Predictions of a model fitted to DFT (not calculations).

When NaLiTlBr<sub>3</sub> (#1) is calculated with ML-r2SCAN+rVV10, the hole mass is 1.95 m_e.
When Tl2MoO6 (P42/mnm) is calculated with ML-r²SCAN, the energy of formation is -1.28 eV/atom.